ML estimates for materials that may not exist (not calculations):

* ZrRh3 on O-terminated diamond(001): ML-r2SCAN interface energy -2.90 J/m²
* PtSi/ZnO(0001) metal-semiconductor junction: ML-r2SCAN interface energy -0.50 J/m²
* ScAg/Cd2SeTe(110) metal-semiconductor junction: ML-r2SCAN interface energy -1.00 J/m²
* TaSn2 on diamond(001): ML-r2SCAN interface energy 4.25 J/m²
* NiAl on AlP(110): ML-r2SCAN interface energy 1.43 J/m²
* RhGe/InGaP2(110) metal-semiconductor junction: ML-r2SCAN interface energy 0.76 J/m²
* Ti3Cu4/GaP(110) metal-semiconductor junction: ML-r2SCAN interface energy -0.43 J/m²
* YSe/GaP(100) metal-semiconductor junction: ML-r2SCAN interface energy 0.05 J/m²
* Ta2Si on CdTe(001): ML-r2SCAN interface energy 1.33 J/m²
* ZrRu2/diamond(110) metal-semiconductor junction: ML-r2SCAN interface energy 3.59 J/m²
* YPb2 on AlAs(001): ML-r2SCAN interface energy -0.04 J/m²
* YCo2 on GaN(0001): ML-r2SCAN interface energy 0.38 J/m²